compound, space group, functional, remark, ω_max(Γ) [1/cm]
triclinic Mg3Fe2O5, P-1, ML-r2SCAN+U, without LO-TO splitting, 587
Se2S, P21, ML-r2SCAN+rVV10, without LO-TO splitting, 358
Tl2PdF4, P4/mmm, ML-r2SCAN, without LO-TO splitting, 488
Pb3Te2I2, C2/m, ML-r2SCAN+rVV10, without LO-TO splitting, 129
Ba3CaCoO6, R-3c, ML-r2SCAN+U, without LO-TO splitting, 536
cubic Ag2MoO3(SeO3), P213, ML-r2SCAN, without LO-TO splitting, 934
monoclinic CsTi27AlN21O12, Cm, ML-r2SCAN, without LO-TO splitting, 745
monoclinic Sr2ZnO3, C2/c, ML-r2SCAN, without LO-TO splitting, 648
monoclinic SrBiCuORh2, P21/m, ML-r2SCAN, without LO-TO splitting, 509
monoclinic Cs2AlP3O10, P21/c, ML-PBEsol+U, without LO-TO splitting, 1247
monoclinic Ca4Hf3Zr3S16, C2/m, ML-HSEsol, without LO-TO splitting, 365
Sm2ZnIrO6, P21/c, ML-PBEsol+U, without LO-TO splitting, 652